{"formula": "Lu5Si3/InGaP2(110)", "xc": "ML-r2SCAN", "interfacial energy [J/m2]": -0.74}